Estimates, from a fitted model

# ML-estimated compression modulus [GPa]; ML-estimated heat of formation [eV/at.]; ML-estimated highest zone-centre phonon frequency [cm⁻¹]; ML-estimated shear modulus G [GPa]
Sc4BiSe4 (C2/m) 60 -1.66 261 38
Sr10Ni2ClF25 73 -3.77 483 35
B12Pd 210 -0.11 1108 170
MnSe6O13 39 -1.02 880 19
Ni2Mo3C0.4O0.6 310 -0.32 549 130
tetragonal EuB2H8 (P4_2nm, No. 102) 26 -0.38 2529 16
Na0.14Ca0.86Mg0.46Ti0.54Si2O6 120 -3.23 1062 65
SiNi2Mo5 260 -0.21 408 110
trigonal NaGdH2Se2O9 (P3_121, No. 152) 46 -1.64 1586 21
Ru0.9Pd0.1 300 0.02 264 170
SrAs12Ni4 100 -0.32 276 53
K3AuO13 19 -0.58 1078 9
Sm2InSb3 64 -0.91 161 33
Yb2TaO2 140 -2.47 392 72
V4Co2O 220 -0.73 498 80
Na(GeSb3)4 39 -0.05 219 20
Zn0.296Co0.444Fe0.18Mg0.08Al1.99O4 210 -2.97 808 100
Y4GeTe4 49 -1.49 201 29
Fe3P0.62S0.38 150 -0.29 461 61
BeH2Se2 17 -0.41 2633 9
Ca1.8Sr0.2FeReO6 (P21/c) 180 -2.45 718 65
CaGeP2 (Pna21) 55 -0.66 411 25
GaH 24 0.00 1950 18
BaLi3.4Cd9.6 40 -0.23 241 21